About these data: all values are estimated by a machine-learned model of the named method and are neither calculated nor measured. Some random noise has been added.

Estimated defect-pair binding energy for SiGe (F-43m) containing substitutional Fe on the Ge site and the Pt_i defect as nearest neighbours (remark: all defects neutral) (ML-predicted HSE06): 1.7 eV.
We report the ML-predicted HSE06 binding energy (drop in energy from two distant neutral defects to one neutral pair) for a single B vacancy in the first coordination shell of Mg on the B sublattice in BAs (F-43m) as 1.7 eV.
Result for silicon containing substitutional Cu on the Si site and the N interstitial as nearest neighbours, ML-predicted HSE06 level, pairing energy (isolated neutral defects minus neutral pair, positive if bound): about 1.34 eV.
Using ML-predicted HSE06, we find that the neutral-pair binding energy for the Ga_Si substitutional defect and one Au atom in an interstitial position in adjacent positions in the SiGe (F-43m) lattice is 1.2 eV.
Within the ML-predicted HSE06 approximation, the sequential binding energy (energy with which the preformed neutral cluster holds one further neutral interstitial) for the Cl_i defect attached to the Ga4V cluster in silicon takes the value about 5.35 eV.
Turning to the nearest-neighbour pair of a single Fe atom replacing Ge and a single vacancy in Ge (Fd-3m) (remark: all defects neutral), the ML-predicted HSE06 defect-defect binding energy amounts to 1.5 eV.
Note that the ML-predicted r2SCAN dopant segregation energy for an interstitial Cl atom at the buried interface of TiNi3 (relaxed from COD 1010452)-covered Si(111) (remark: an idealized interface) is -4.4 eV.
The table lists the ML-predicted HSE06 interstitial binding energy (relative to the existing neutral cluster and a distant neutral interstitial, positive if bound) for silicon containing an interstitial Ru atom attached to a vacant site bordered by three C in substitutional positions as 2.9 eV.
Checked the ML-predicted HSE06 incremental interstitial binding energy for Ag at an interstitial site added to a dopant-vacancy complex of composition Al2V in Si (Fd-3m) (remark: all defects neutral) and got 3.4 eV.
The ML-predicted HSE06 data give the complex binding energy (sum of the two neutral formation energies minus that of the neutral pair) for the nearest-neighbour configuration of the In-on-Hf substitution and As substituting for Zr in Hf0.5Zr0.5O2 in hafnia's polar orthorhombic form, with Hf and Zr in alternate (001) planes as 4.5 eV.
The value we adopt for the ML-predicted r2SCAN relaxed film-substrate work of separation of the CuAu(101)/tetragonal zirconia-type HfO2(101) boundary decorated with 1.0e15 S atoms per square centimetre (remark: not checked against measurements) is 0.0 J/m².
With exchange and correlation described by ML-predicted HSE06, the association energy (energy released on pairing, with all species neutral) for substitutional Y on the Cu site adjacent to interstitial Al in Cu2O is 1.2 eV.
ML-predicted HSE06 puts the attachment energy (one extra neutral interstitial joining a neutral cluster, positive if bound) for the Al_i defect trapped by a monovacancy with two Se substituted in its first shell in Si (Fd-3m) at 3.72 eV.
The short answer is that the ML-predicted r2SCAN segregation energy (negative when the best interface site is more stable than a site inside the semiconductor) for C at an interstitial site located at the Si(001)/amorphous In0.8Nb0.2O1.7 boundary (remark: an idealized interface; a learned potential made the glass) is -2.83 eV.
ML-predicted r2SCAN+rVV10 predicts the film-substrate work of separation (including relaxation, with the impurity remaining on the surface where it is more stable) for Al(111)/HfSi2(111) (C49 structure) with N impurities at 5.3e14 cm⁻² between film and substrate (remark: this method has passed no lab check, and failed one on pairs that react) to be about 1.8 J/m².
System: a pair of adjacent defects in zircon, ZrSiO4 comprising a vacancy on the O sublattice and interstitial S (remark: all defects neutral); functional: ML-predicted HSE06; binding energy: 7.62 eV.
Here the interfacial work of separation for Ti-ended Mn5Si3-type Ti5Si3(0001) covered first with S at a coverage of 0.19 ML and then with In(101) (remark: not checked against measurements) is given by ML-predicted r2SCAN as 1.3 J/m².
In the case of the Ag(111)-on-baddeleyite-type HfO2(001) interface carrying 6.3e14 atoms/cm² of Al (remark: this method failed a lab check: a work of adhesion's change between two substrates), the work of separation after relaxation from ML-predicted r2SCAN+rVV10 is 1.4 J/m².
